Estimates from a network trained on simulations for possibly hypothetical materials (not first-principles results):

GaRuSe [#186]
functional: ML-r2SCAN meta-GGA
plasma frequency ω$_p$: 3.5 eV

YLa$_2$Ca$_4$Sr [#62]
functional: ML-r2SCAN meta-GGA
plasma frequency ω$_p$: 1.3 eV

InPt$_7$P$_2$ [#139]
functional: ML-r2SCAN meta-GGA
plasma frequency ω$_p$: 4.2 eV

AlZn$_4$Au$_3$Sr$_2$ [#115]
functional: ML-r2SCAN meta-GGA
plasma frequency ω$_p$: 5.0 eV

Sc2TeCo2 [Immm]
functional: ML-r2SCAN meta-GGA
plasma frequency ω$_p$: 2.5 eV

AuMn$_2$Ge$_2$ [#51]
functional: ML-r2SCAN meta-GGA
plasma frequency ω$_p$: 3.1 eV

Zn$_3$NbTa$_3$Np [#186]
functional: ML-r2SCAN meta-GGA
plasma frequency ω$_p$: 2.5 eV

Mn12SbP7 [Cmmm]
functional: ML-r2SCAN meta-GGA
plasma frequency ω$_p$: 1.6 eV

HfTa2TiFe2Pt2 [Pm]
functional: ML-r2SCAN meta-GGA
plasma frequency ω$_p$: 2.6 eV

Ir$_2$Cu$_{10}$V$_2$Al$_{14}$Y [#5]
functional: ML-r2SCAN meta-GGA
plasma frequency ω$_p$: 2.3 eV

Zn$_4$Sc$_4$Mg$_5$Am [#1]
functional: ML-r2SCAN meta-GGA
plasma frequency ω$_p$: 2.1 eV

PtBaSb$_2$ [#63]
functional: ML-r2SCAN+rVV10, from the Fermi surface
average unscreened plasma frequency: 3.8 eV

Y4ScSi4Ru2Rh2 [P2/m]
functional: ML-r2SCAN meta-GGA
plasma frequency ω$_p$: 2.7 eV

Sc5Sn [Cmcm]
functional: ML-r2SCAN meta-GGA
plasma frequency ω$_p$: 2.0 eV

Ag$_4$Ba$_2$O$_3$ [#63]
functional: ML-r2SCAN meta-GGA
plasma frequency ω$_p$: 2.4 eV

Rh$_7$In$_3$Hf$_5$La$_8$ [#115]
functional: ML-r2SCAN meta-GGA
plasma frequency ω$_p$: 2.2 eV

HfReIn6 [Pmm2]
functional: ML-r2SCAN meta-GGA
plasma frequency ω$_p$: 3.2 eV

SnInAgSc [#47]
functional: ML-r2SCAN meta-GGA
plasma frequency ω$_p$: 5.3 eV

Pt$_4$CoFe [#65]
functional: ML-r2SCAN meta-GGA
plasma frequency ω$_p$: 5.9 eV

Ni$_4$Pt$_2$Pd [#25]
functional: ML-r2SCAN meta-GGA
plasma frequency ω$_p$: 5.4 eV

ordered NiGa$_{0.5}$Al$_{0.5}$ [#123]
functional: ML-r2SCAN meta-GGA
plasma frequency ω$_p$: 7.1 eV

PdGeP [#14]
functional: ML-r2SCAN+rVV10, from the Fermi surface
average unscreened plasma frequency: 1.4 eV

Mg$_3$O$_2$In [#65]
functional: ML-r2SCAN meta-GGA
plasma frequency ω$_p$: 4.8 eV

Pt$_2$Mg$_7$ [#227]
functional: ML-r2SCAN meta-GGA
plasma frequency ω$_p$: 3.8 eV

Ni2Pt9In [P4/mmm]
functional: ML-r2SCAN meta-GGA
plasma frequency ω$_p$: 4.4 eV

Bi$_2$Sr$_4$KCs [#3]
functional: ML-r2SCAN+rVV10, from the Fermi surface
average unscreened plasma frequency: 0.9 eV

Zn$_9$Ni$_4$Tb$_{11}$ [#160]
functional: ML-r2SCAN meta-GGA
plasma frequency ω$_p$: 2.2 eV

Rh$_{12}$Tc$_4$Zn$_4$Y$_9$Ca$_3$ [#160]
functional: ML-r2SCAN meta-GGA
plasma frequency ω$_p$: 2.2 eV

La3As4 [I4/mmm]
functional: ML-r2SCAN+rVV10
plasma frequency ω$_p$: 4.3 eV

InPdTm [#189]
functional: ML-r2SCAN meta-GGA
plasma frequency ω$_p$: 3.9 eV

ZrSiO [#63]
functional: ML-r2SCAN meta-GGA
plasma frequency ω$_p$: 2.9 eV

Pt$_3$Ba$_8$Si$_{43}$ [#155]
functional: ML-r2SCAN meta-GGA
plasma frequency ω$_p$: 1.6 eV